Machine-learning estimates, not calculations

* monoclinic HfO2 [P21/c], nearest-neighbour configuration of Ta at a site normally held by Hf and an interstitial C atom: ML-estimated HSE06 binding energy of the pair in charge state -1 1.18 eV
* Ga2O3 [C2/m], N on interstitial sites, q = -1, β-phase: estimated r2SCAN migration barrier 1.33 eV
* Al2O3 [C2/m], +2 state of Ge_i, θ-phase: surrogate r2SCAN diffusion barrier 0.83 eV
* 4H-SiC, single Fe interstitial and Al substituting for Si side by side: surrogate HSE06 (remark: shallow levels aren't counted) 0/-1 level, VBM-referenced 2.72 eV
* 2H-WS2, P on W's site next to interstitial S: surrogate HSE06 (remark: shallow levels aren't counted) 0/-1 level relative to the VBM 0.23 eV
* 2H-WSe2 [P63/mmc], C on Se's site next to Ti on W's site: ML-estimated HSE06 energy lowering upon pairing, C_Se(0) + Ti_W(-1) → C_Se–Ti_W(-1) 0.19 eV
* HfZrO4 [Pc], Be_Zr-C_O pair, an ordered alloy: estimated HSE06 (remark: shallow levels aren't counted) position of the +4/+2 level above the VBM 2.74 eV
* quartz (SiO2) [P3221], vanadium interstitial complexed with an aluminum dopant on a silicon site: estimated DFT-HSE06 (remark: shallow levels aren't counted) (+/0) thermodynamic transition level above the valence band edge 4.5 eV